* LuVO4 (I41/amd), Lu migration by the vacancy mechanism, charge: 3, path: the easiest: ML-r²SCAN on a learned potential's paths migration barrier 2.42 eV
* rhombohedral Mo3C2 (R-3c, no. 167), C vacancy hopping, path: the easiest: ML-r²SCAN on a learned potential's paths migration barrier 2.12 eV
* orthorhombic CZSiS (Pmn21, no. 31), Cu vacancy hopping, ion charge: 1, path: the easiest: ML-HSE06 on a learned potential's paths migration barrier 0.88 eV
* Hg2CoGe2S7 (P-421m), Hg migration by the vacancy mechanism, charge: 2, path: the easiest: ML-r²SCAN+U on a learned potential's paths migration barrier 0.91 eV